{"formula": "Hf6Ti4Si15Ag15P30", "sg": "P-1", "xc": "ML-HSE06", "estimated bandgap energy [eV]": 0.00}
{"formula": "MnC6O6N2H6S2F6", "sg": "P-1", "xc": "ML-HSE06", "estimated bandgap energy [eV]": 5.57}
{"formula": "Ba9Pr2Si6O24", "sg": "R-3", "xc": "ML-HSE06", "remark": "4f levels left out", "estimated bandgap energy [eV]": 6.06}
{"formula": "W7GaV3O24", "sg": "P1", "xc": "ML-HSE06", "estimated bandgap energy [eV]": 0.81}
{"formula": "AgCr7Mg16N24", "sg": "Pm", "xc": "ML-HSE06", "estimated bandgap energy [eV]": 1.00}
{"formula": "Tl3RbCs12Te16", "sg": "P-1", "xc": "ML-HSE06", "estimated bandgap energy [eV]": 1.28}
{"formula": "C20H22F6S2Sb", "sg": "P-1", "xc": "ML-DD-RSH-CAM with spin-orbit coupling", "estimated bandgap energy [eV]": 3.75}
{"formula": "C6H4LiN4O2", "sg": "P2_12_12_1", "xc": "ML-HSE06", "estimated bandgap energy [eV]": 3.93}
{"formula": "Bi2NaI3O12", "sg": "P2_1/c", "xc": "ML-HSE06", "estimated bandgap energy [eV]": 4.17}
{"formula": "PbCu5Br12", "sg": "C2/m", "xc": "ML-HSE06", "estimated bandgap energy [eV]": 1.38}
{"formula": "PbZr3Ca2F18", "sg": "P4/mmm", "xc": "ML-HSE06", "estimated bandgap energy [eV]": 7.06}
{"formula": "PtAgK2O2", "sg": "Pnnm", "xc": "ML-HSE06", "estimated bandgap energy [eV]": 1.51}